Estimates, from a fitted model

Columns: ML-estimated volume per atom [Å³/atom]; ML-estimated polycrystalline bulk modulus [GPa]; ML-estimated nanoindentation hardness [GPa]; ML-estimated formation enthalpy [eV/atom]; ML-estimated shear modulus [GPa]
Co2O10P2W: 11.77 94 6.2 -2.14 47
Cs2MnI4: 47.3 10.6 0.46 -1.39 5.3
Ta4BiSe8: 22.6 70 3.6 -0.79 32
AlCF2LiO3: 9.79 61 3.8 -2.74 46
BiNbCu0.006Ag0.001V0.006O4.022: 13.68 93 4.6 -2.21 44
Hf3N5PSe2Zn: 14.11 154 10 -1.35 73
Ho2OSe2: 21.1 86 4.3 -2.78 40
LiO7PSeW: 13.03 44.1 4.3 -1.97 28
Al7N3Sn3: 16.55 86 4.0 -0.49 40
VCa0.05B0.95O3: 8.99 178 14 -2.68 80
CeFSe: 20.5 86 4.2 -3.23 42
AsAuS7Tm2: 22.0 45.2 2.5 -1.02 22
Cl4Na6O: 20.6 27.9 0.9 -1.94 16
EuLa2O4: 16.60 98 6.0 -3.59 47
C2N2O3PtRb8: 25.8 22.0 1.5 -0.94 9
Tl2PdI6: 37.2 15.8 0.61 -0.40 6.0